1. monolayer ZrNCl on ZrSiSe: ML-r²SCAN+rVV10 with HSE06 band edges (remark: this method failed a lab check) Schottky barrier height for electrons 0.37 eV
2. hexagonal La7Cl2C8 (space group P63/mmc): ML-r2SCAN meta-GGA predicted VBM–CBM gap 0.00 eV
3. amorphous ZnSnOx (Zn:Sn = 92:8): ML-r²SCAN+rVV10 (remark: a learned potential made the glass) modulus of elasticity in tension 94 GPa
4. tetragonal DyW4As2 (space group P42/mnm): ML-r2SCAN meta-GGA elastic shear modulus 90 GPa